Machine-learning estimates, not calculations

Crystal	Symmetry	System	Method	Remark	Result
HfO₂	Pca2₁, orthorhombic	Re–vacancy pair moving on the Hf sublattice, polar orthorhombic, -1 charge state	surrogate r2SCAN meta-GGA	-	migration barrier 3.02 eV
4H-SiC	-	Mg at the C position adjacent to Ti at the Si position	ML-estimated HSE06 hybrid DFT	shallow levels aren't counted	(+/0) charge transition level above the VBM 0.94 eV